According to ML-HSE06, the (11-1) surface of KDy(CO3)2 [C2/c] (from the bulk band edges) (remark: 4f levels left out) has an ionization energy of 7.72 eV.
At the ML-r2SCAN level, amorphous Si₂₁.₈Pb₉.₆Mg₇.₄Ca₄.₈O₃₈.₃N₁₈ (remark: a learned potential made the glass) shows a static dielectric constant of 11.7.
According to ML-r2SCAN with hybrid band edges, the Hf₀.₇Nb₀.₃O₁.₅₆N₀.₃₉/SiGe₃ interface (remark: a learned potential made the glass; this method failed a lab check) has an electron barrier of 1.05 eV.
At the ML-r2SCAN+rVV10 with HSE06 band edges level, the GaP (110) (F4̄3m)/P (010) (Cmce) interface shows a valence offset (film less substrate) of -1.00 eV.
According to an ML model of a dielectric-dependent hybrid+SOC, the PbHfO₃/SrHf₀.₅Ge₀.₅O₃ interface, coherently strained to (001)-oriented SrTiO₃ (remark: this method failed a lab check) has an electron barrier from the first layer into the second of 2.56 eV.
According to ML-r2SCAN, amorphous Fe76B11Ta13 (remark: a learned potential made the glass) has a density of 9.34 g/cm³.
At the ML-HSE06 on a learned potential's paths level, Sc vacancy diffusion in ScGeNbO₆ [#14] (ion charge: 3, path: the easiest) shows a migration barrier of 2.50 eV.
According to ML-r2SCAN+rVV10 with HSE06 band edges, monolayer GaTe on a Mg (0001) electrode (remark: this method failed a lab check) has an electron barrier of 0.44 eV.
At the ML-r2SCAN+rVV10 level, Sn(100) on YF3(001) (β-YF3 structure) (remark: this method failed a lab check) shows a work of separation of 0.41 J/m².
According to ML-r2SCAN, amorphous As58Sb42 (remark: a learned potential made the glass) has a static dielectric constant of 29.7.
At the ML-r2SCAN with HSE06 band edges level, the TaAl₃/Si (111) interface (remark: this method failed a lab check) shows an electron barrier of 0.52 eV.
According to ML-r2SCAN, Hf₂Nb₂GaSi₆Ge [#166] has a bulk modulus of 150 GPa.
According to ML-r2SCAN, the a-SiO₂/a-HfO₂ heterostructure with a ternary oxide interlayer of 50 cation% Nd and 50 cation% Gd (remark: a learned potential made the glass; this method failed a lab check; the HfO2 is largely crystalline) has a threshold shift of -0.525 V.
According to ML-r2SCAN with HSE06 band edges, HfC on ZnO(10-10) (remark: this method failed a lab check) has an electron barrier of -0.26 eV.
According to ML-HSE06+SOC, the In₀.₂₅Ga₀.₇₅Sb/In₀.₂₅Ga₀.₇₅As₀.₅₆₂₅Sb₀.₄₃₇₅ interface, coherently strained to (110)-oriented GaAs (remark: this method failed a lab check) has a hole barrier from the first layer into the second of 0.55 eV.
According to ML-r2SCAN, RaPb₂TeSe₂ [#164] has a mean electron mass of 0.218 m_e.
At the ML-r2SCAN+rVV10 with HSE06 band edges level, Se_S in SrAu₂S₂ [#141] (remark: further charges may be stable) shows a transition level above valence band (0/-1) of 2.62 eV.
According to ML-r2SCAN+rVV10 with HSE06 band edges, the YSi₂ (101̄1) (P6/mmm)/CaS (100) (Fm3̄m) interface (remark: this method failed a lab check) has an electron barrier of 1.09 eV.
According to ML-r2SCAN, Cr₂Rh₂Se₃S₃ [#143] has an electronic permittivity by r2SCAN of 18.2.
According to ML-HSE06+SOC, the Al₀.₁₂₅Ga₀.₈₇₅As₀.₅₆₂₅Sb₀.₄₃₇₅/In₀.₅Al₀.₅As₀.₈₇₅P₀.₁₂₅ interface, coherently strained to (110)-oriented InP (remark: this method failed a lab check) has an electron barrier from the first layer into the second of 0.02 eV.
At the ML-r2SCAN+rVV10 level, LuScSb₆F₃₆ [#1] (remark: without LO-TO splitting) shows a top optical phonon of 739 cm-1.
According to ML-r2SCAN, the (100) surface of Pd₄AsS₇ [#4] has a surface energy of 0.30 J/m2.
At the ML-r2SCAN+rVV10 level, Gd₁₄Zn₄Cd₃Pd₂ [#187] shows an energy of formation of -0.33 eV/atom.
At the ML-RPBE level, the (21-31) surface of Sc2Ni9In [R-3m] shows an adsorption energy of H by RPBE of -0.70 eV.